Machine-learning estimates for real and hypothetical materials (not first-principles results).

crystal & space group & system & functional & remark & result \\
\hline
Rb$_2$Al$_2$As$_2$O(0 0 1) slab & C2/m & - & ML-r2SCAN+rVV10 & - & E$_{vac}$ − E$_{VBM}$ 2.56 eV \\
AlAs0.625Sb0.375/AlP0.3125Sb0.6875 on GaAs(001) & - & - & ML-HSE06 with spin–orbit coupling & this method failed a lab check & valence band offset of the first layer with respect to the second layer -0.25 eV \\
junction between β-Al$_{0.25}$In$_{0.5}$Ga$_{1.25}$O$_3$ and β-Ga$_{1.25}$Al$_{0.75}$O$_3$ (substrate: β-Al$_{1.5}$In$_{0.25}$Ga$_{0.25}$O$_3$(001)) & - & - & an ML model of a dielectric-dependent hybrid with spin–orbit coupling & this method failed a lab check & valence band offset of the first layer with respect to the second layer 0.32 eV \\
NaCeGa$_4$S$_8$ & Fddd & S vacancy defect, in the growth that favours it most & ML-r2SCAN+rVV10 with HSE06 band edges & further charges may be stable & E$_{form}$ (E$_F$ at midgap) 1.90 eV \\
Cu$_2$ZnSnS$_4$(100) (I$\bar{4}$)/LaYO$_3$(001) (Pnma) interface & - & - & ML-r2SCAN+rVV10 with HSE06 band edges & - & valence band offset of the film with respect to the substrate 1.99 eV \\
Ti13Pd10Cu3In13 & P1 & neutral Ti vacancy, Ti-rich & ML-DFT (r2SCAN) & - & formation enthalpy 0.74 eV \\
TlBa$_2$OsO$_6$(0 1 0) slab & P2$_1$/c & - & ML-DFT (r2SCAN) & - & specific surface energy 0.86 J/m2 \\
amorphous S$_{34}$Sb$_{28}$Te$_{26}$As$_{12}$ & - & - & ML-hybrid DFT (HSE06) & a learned potential made the glass & predicted band gap excluding tail states 1.66 eV \\
zinc-blende ZnO & - & Cu at the Zn position & an ML model of the study of a defect (r2SCAN, against HSE06's band edges) & further charges may be stable & defect formation energy at mid-gap under the most favorable growth conditions 0.83 eV \\
Ti$_5$Au$_4$ & P6$_3$/mcm & Au/Ti site exchange, charge: 0 & ML-DFT (r2SCAN) & - & formation energy of a close antisite pair 0.99 eV \\
Na2SnAs2S6 & P-3 & - & ML-hybrid DFT (HSE06) & - & predicted bandgap energy 1.84 eV \\
Li$_7$MnSe$_2$ & Ibam & neutral Se vacancy defect, Se-rich & ML-r2SCANh & - & formation enthalpy 4.77 eV \\
AlSiO$_3$(OH) & P2$_1$/c & - & ML-DFT (r2SCAN) & - & electron effective mass 0.43 mₑ \\
TiAl$_3$/In$_2$AsP(001) Schottky junction & - & - & ML-r2SCAN with HSE06 band edges & this method failed a lab check & electron barrier height -0.14 eV \\
TaSi$_2$/ZnO(10$\bar{1}$0) Schottky junction & - & - & ML-DFT (r2SCAN) & - & interfacial energy per unit area (γ$_{int}$) 1.26 J/m2 \\
Hf$_6$In$_2$S & Fm$\bar{3}$m & - & ML-r2SCAN+rVV10 & - & α$_V$/3 at 300 K 8.0 ×10⁻⁶ K⁻¹ \\
amorphous Se$_{59}$Sb$_{38}$As$_3$ & - & - & ML-r2SCAN+rVV10 & a learned potential made the glass & elastic modulus (E) 19.1 GPa \\
Na$_2$CdSnS$_4$ & I$\bar{4}$2m & La at the Cd position & ML-hybrid DFT (HSE06) & further charges may be stable & (+/0) thermodynamic transition level above the valence band edge 2.54 eV \\
KLi3Ta2Tl2Se8 & F222 & - & ML-r2SCAN+rVV10 & - & electron effective mass 1.25 mₑ \\
KLi$_2$Ti$_3$H$_3$F$_{18}$ & P1 & - & ML-GW (G0W0@HSE06) & - & predicted bandgap energy 10.07 eV \\
Ca$_4$InGa$_3$ & Pmm2 & - & ML-DFT (r2SCAN) & - & modulus of elasticity in shear 24.8 GPa \\
Sn(100) on Sr2TiO4(001) (K2NiF4 structure) & - & - & ML-r2SCAN+rVV10 & this method failed a lab check & ideal work of separation 0.73 J/m2 \\
GaSi$_2$AsP$_2$O$_{13}$(11$\bar{2}$0) slab & P$\bar{6}$ & from the bulk band edges & ML-hybrid DFT (HSE06) & - & E$_{vac}$ − E$_{VBM}$ 10.87 eV \\
LuHf$_2$Sn$_{10}$B$_8$O$_8$ & R$\bar{3}$m & - & ML-DFT (r2SCAN) & - & K$_0$ 90 GPa \\